{"formula": "FeMg₂₄Dy₅", "sg": "P4/mmm", "xc": "ML-r2SCAN meta-GGA", "reflectivity at 550 nm [%]": 70.3}
{"formula": "GaCo₄Mg₃", "sg": "R3̄m", "xc": "ML-r2SCAN meta-GGA", "reflectivity at 550 nm [%]": 55.2}
{"formula": "Ru3Al2Ge", "sg": "P63/mmc", "xc": "ML-r2SCAN meta-GGA", "reflectivity at 550 nm [%]": 49.9}
{"formula": "Zn₄Sr₂AsP₃", "sg": "P4̄m2", "xc": "ML-r2SCAN meta-GGA", "reflectivity at 550 nm [%]": 37.0}
{"formula": "Hg₄TaHfTe₆", "sg": "P3̄m1", "xc": "ML-r2SCAN+rVV10", "reflectivity at 550 nm [%]": 41.2}
{"formula": "Sn₅AsS₄", "sg": "I4/m", "xc": "ML-r2SCAN+rVV10", "reflectivity at 550 nm [%]": 60.6}
{"formula": "IrRhSr₂N₂", "sg": "Pmmm", "xc": "ML-r2SCAN meta-GGA", "reflectivity at 550 nm [%]": 42.9}
{"formula": "Sn₃TeS₂", "sg": "C2/c", "xc": "ML-r2SCAN+rVV10", "reflectivity at 550 nm [%]": 60.6}
{"formula": "Ni₉B₈Rh₃", "sg": "Fmm2", "xc": "ML-r2SCAN meta-GGA", "reflectivity at 550 nm [%]": 51.0}
{"formula": "Ge₂IrO₆", "sg": "I4̄c2", "xc": "ML-r2SCAN meta-GGA", "reflectivity at 550 nm [%]": 11.5}
{"formula": "Ca4TaNi5", "sg": "P4/mmm", "xc": "ML-r2SCAN meta-GGA", "reflectivity at 550 nm [%]": 51.1}
{"formula": "Au₅Pd₅Ca₂", "sg": "Pmmm", "xc": "ML-r2SCAN meta-GGA", "reflectivity at 550 nm [%]": 57.4}
{"formula": "Hg2Al2Sn", "sg": "Immm", "xc": "ML-r2SCAN meta-GGA", "reflectivity at 550 nm [%]": 81.4}
{"formula": "AlZnRh₄C₂", "sg": "Pma2", "xc": "ML-r2SCAN meta-GGA", "reflectivity at 550 nm [%]": 48.7}
{"formula": "Mg4PdMoSi2", "sg": "P-6m2", "xc": "ML-r2SCAN meta-GGA", "reflectivity at 550 nm [%]": 48.7}
{"formula": "SrBiN", "sg": "P21/m", "xc": "ML-r2SCAN+rVV10", "reflectivity at 550 nm [%]": 50.0}